Machine-learning estimates, not calculations

* monoclinic HfO2, interstitial Re with charge +1: ML-estimated r2SCAN diffusion barrier 3.16 eV
* SiC in P63mc, In_C + V_C complex in the -1 charge state, 4H: ML-estimated HSE06 migration barrier 5.45 eV
* HfZrO4 in Pc, substitutional Si on the O site immediately neighbouring the In-on-Zr substitution, an ordered alloy: ML-predicted HSE06 association energy for In_Zr(-1) + Si_O(0) → In_Zr–Si_O(-1) 0.53 eV
* α-Al2O3, Br on O's site next to C on Al's site: ML-predicted HSE06 (remark: shallow levels aren't counted) transition level above valence band (+2/+1) 4.19 eV
* bixbyite In2O3, chlorine on the oxygen site paired with magnesium on the indium site: ML-estimated HSE06 defect-pair binding energy for Cl_O(+1) + Mg_In(-1) → Cl_O–Mg_In(0) 0.85 eV